Machine-learning estimates, not calculations

{"formula": "ScAlN2 (010) [wurtzite (10-10)]/ZnSe (110) interface", "xc": "ML-r²SCAN+rVV10", "work per unit area to separate the interface into two free surfaces [J/m²]": 1}
{"formula": "Cmcm BaPd(010) on P63/mmc GaSe(0001)", "xc": "ML-r²SCAN+rVV10", "remark": "this method failed a lab check: work of separation", "work per unit area to separate the interface into two free surfaces [J/m²]": 0.6}